Every entry in this file is a machine-learned estimate of what the listed functional would return, not a calculated or measured result. Some random noise has been added.

With ML-DFT (r2SCAN), the solute segregation energy (energy with the dopant at its preferred interface site less that with it in the semiconductor) for one B atom in an interstitial position at the Si(001) face beneath a layer of Ti₃Au (relaxed from COD 1510314) (remark: an idealized interface) is -3.97 eV.
Entry for As incorporated on the N sublattice complexed with Cl incorporated on the N sublattice in wurtzite GaN: ML-hybrid DFT (HSE06) association energy for neutral pair from neutral constituents (isolated defects minus complex) = about 0.8 eV.
Turning to an extra O atom on the monolayer next to substitutional B on the Mo site in MoS₂ monolayer, the ML-hybrid DFT (HSE06) pair binding strength (energy by which the neutral pair lies below its separate neutral constituents) amounts to about 1.3 eV.
According to ML-DFT (r2SCAN), the relaxed separation work for the RuAl(110)/Re-terminated ReB₂(0001) (rhenium diboride structure) junction incorporating O impurities at 2.9e14 cm⁻² (remark: not checked against measurements) equals about 3.6 J m⁻².
